Crystal; Space group; Case; Method; Remark; Result
V2Li2Ca; #139; -; ML-r2SCAN+rVV10; -; shear modulus 17 GPa
film of Zr0.7Sr0.3O1.24N0.31 on GaN; -; -; ML-r2SCAN with hybrid band edges; "a learned potential made the glass; this method failed a lab check"; electron barrier 1.4 eV
W(110) on HfN(001) (rock salt structure); -; -; ML-r2SCAN+rVV10; this method failed a lab check; work of separation 3.8 J/m²
amorphous Mg-Si-Al-Na-O (cation ratio Mg:Si:Al:Na = 38:27:26:9); -; -; ML-r2SCAN+rVV10; a learned potential made the glass; formation energy -3.0 eV/atom
Ca3RuO5; Cc; -; ML-r²SCAN; -; hole mass 6 m_e
GaSb7Te12; #2; -; ML-r2SCAN and r2SCAN+rVV10; -; static dielectric constant 103
AgNb3La4O4; #129; -; ML-r²SCAN; -; shear modulus 47 GPa
TiCuGe; Pnma; -; ML-r²SCAN; -; resistivity at 300 K 54 μΩ cm
Sr4CaTi4BiN10; P21/m; (001) surface; ML-r²SCAN; -; surface energy 0.8 J/m²
BaLaPd2; P4/mmm; -; ML-r²SCAN; -; bulk modulus 50 GPa
rhombohedral CuRhO2(01-12) on a tetragonal Cu2CdGeSe4(001) substrate; -; -; ML-r2SCAN+rVV10; this method failed a lab check; work of separation 0.9 J/m²
Nb2TiTe4 homobilayer; -; -; ML-r2SCAN+rVV10; this method failed a lab check; work of separation 0.37 J/m²
RhBa4; #87; -; ML-r²SCAN; -; plasma frequency 2.1 eV
MnZnMgS3; #156; -; ML-HSE; -; electronic permittivity 4.6
PaCa2Li3Se6; #12; -; ML-r²SCAN; -; bulk modulus 39 GPa
Pt3P(001) slab; #139; -; ML-r²SCAN; -; surface energy 1.1 J/m²
SnGeWO6; Cc; -; ML-r2SCANh; -; static dielectric constant 29
lithiophilite (MnLiPO4); -; -; ML-HSE; -; estimated band gap 5.3 eV
V6SeSb; #200; -; ML-r²SCAN; -; plasma frequency 2.9 eV
sodalite-type Mg4P6N12S; -; F_{S} defect; ML-r2SCAN with HSE06 band edges; further charges may be stable; transition level above valence band (+1/0) 3.7 eV
Ga3Fe6Cu5Si18Sn7; P1; -; ML-r²SCAN; -; plasma frequency 1.7 eV
In2SrO4; #62; H_{i} defect; ML-r2SCAN with HSE06 band edges; further charges may be stable; transition level above valence band (+1/0) 3.4 eV
VPd2 on ZnSe(001); -; -; ML-r²SCAN; -; interface energy 0.8 J/m²
BiTl3Se4; #166; -; ML-r2SCAN+rVV10; -; bulk modulus 42 GPa